| crystal | symmetry | method | width of hyperbolic range [eV] |
|---|---|---|---|
| Y6Sc6In27Ir26 | Cmcm | ML-r2SCAN | 0.000 |